Learned estimates of DFT results for real and hypothetical materials (not first-principles results):

ML-r²SCAN predicts that amorphous La36Si36Al28 oxide (remark: a learned potential made the glass) has an ε_s of 12.2.
ML-r²SCAN predicts that amorphous (In2O3)0.408(ZnO)0.462(Al2O3)0.131 (remark: a learned potential made the glass) has an ε_s of 14.0.
ML-r²SCAN predicts that amorphous La93Mg7 oxynitride with 50% N (remark: a learned potential made the glass) has an ε_s of 28.3.
ML-r²SCAN gives amorphous (ZrO2)0.667(HfO2)0.258(La2O3)0.075 (remark: a learned potential made the glass) an ε_s of 23.1.
ML-r²SCAN gives amorphous ZrO0.839N0.774 (remark: a learned potential made the glass) an ε_s of 29.7.
ML-r²SCAN gives amorphous Si57La29Al14 oxynitride with 37% N (remark: a learned potential made the glass) an ε_s of 12.9.
ML-r²SCAN predicts that amorphous Ge27As19Te41Se13 (remark: a learned potential made the glass) has an ε_s of 19.2.
ML-r²SCAN gives amorphous (SnO2)0.765(Al2O3)0.142(Ga2O3)0.08(In2O3)0.012 (remark: a learned potential made the glass) an ε_s of 13.2.
ML-r²SCAN gives amorphous Sn61Ti29Zn10 oxide (remark: a learned potential made the glass) an ε_s of 17.2.
ML-r²SCAN predicts that amorphous Ta94Zr6 oxynitride with 83% N (remark: a learned potential made the glass) has an ε_s of 26.4.
ML-r²SCAN predicts that amorphous Zn0.7Hf0.18Si0.12O0.558N0.495 (remark: a learned potential made the glass) has an ε_s of 15.1.
ML-r²SCAN gives amorphous Ge5Sb32Te8Se55 (remark: a learned potential made the glass) an ε_s of 25.0.
ML-r²SCAN gives amorphous Si50H41W9 oxide (remark: a learned potential made the glass) an ε_s of 4.68.
ML-r²SCAN gives amorphous Hf77Si23 oxide (remark: a learned potential made the glass) an ε_s of 14.4.
ML-r²SCAN predicts that amorphous Ga62Si38 oxide (remark: a learned potential made the glass) has an ε_s of 7.7.
ML-r²SCAN predicts that amorphous B0.48Si0.35Zr0.17O0.755N0.67 (remark: a learned potential made the glass) has an ε_s of 7.7.
ML-r²SCAN gives amorphous (Y2O3)0.278(Ta2O5)0.226(HfO2)0.331(TiO2)0.165 (remark: a learned potential made the glass) an ε_s of 20.1.
ML-r²SCAN predicts that amorphous P14Ge12As5Se69 (remark: a learned potential made the glass) has an ε_s of 9.2.
ML-r²SCAN predicts that amorphous (Ta2O5)0.47(Al2O3)0.36(La2O3)0.17 (remark: a learned potential made the glass) has an ε_s of 15.7.
ML-r²SCAN predicts that amorphous Zr63Co37 oxynitride with 33% N (remark: a learned potential made the glass) has an ε_s of 24.5.
ML-r²SCAN predicts that amorphous Si0.97Zr0.03O0.938N0.708 (remark: a learned potential made the glass) has an ε_s of 6.13.
ML-r²SCAN predicts that amorphous (WO3)0.75(P2O5)0.25 (remark: a learned potential made the glass) has an ε_s of 8.8.
ML-r²SCAN predicts that amorphous In47Al30Zn12Ca11 oxide (remark: a learned potential made the glass) has an ε_s of 13.0.
ML-r²SCAN predicts that amorphous (SrO)0.53(HfO2)0.47 (remark: a learned potential made the glass) has an ε_s of 14.8.